Cs2AgTaS4 (Fddd) by an ML model of an optimally tuned hybrid with spin-orbit coupling → estimated band gap 4.54 eV
Ti4In3 (P6_3/m), (10-10) surface plane by ML-PBEsol → γ_surf 1.44 J m-2
Cd4OSe3 (I-42m) by ML-DD-RSH-CAM with spin-orbit coupling → estimated band gap 1.39 eV
Er3Ru2Sb3 (P-62m), neutral antimony vacancy, Sb-rich by ML-r2SCAN → formation enthalpy 2.12 eV
Bi2Se3O10(100)/Bi2O2Te(112) interface by ML-r²SCAN+rVV10 with HSE06 band edges → VBM of Bi2Se3O10 relative to Bi2O2Te -3.45 eV
SmYNiAg3H3 (Immm) by ML-r2SCAN → incompressibility 89 GPa
Li3Sc2InS6 (C2/m) by ML-r2SCAN → me* 0.70 m_e
CsSrBi (P-4m2) by ML-r²SCAN, quasi-harmonic to first order → mean linear thermal expansion coefficient at 300 K from r2SCAN 20.3 ppm/K
LiGdAuAl (F-43m) by ML-HSE06 → estimated band gap 0.25 eV
Mg4P6N12S (I-43m), chromium atom occupying a magnesium lattice site, in the growth that favours it most by ML-r²SCAN with HSE06 band edges (remark: further charges may be stable) → defect formation energy at mid-gap 1.26 eV
Zr2AgAu (Pmma) by ML-r2SCAN → G-modulus 50 GPa
Ba7HfAl14Se31 (Cc) by ML-r2SCAN → G-modulus 14.8 GPa